Estimated by a model fitted to DFT

ML-estimated HSE06 gives a nearest-neighbor pair of Si in place of one Zr atom and As substituting for O in monoclinic ZrO2 (remark: shallow levels aren't counted) a +5/+3 thermodynamic level (from VBM) of 1.85 eV.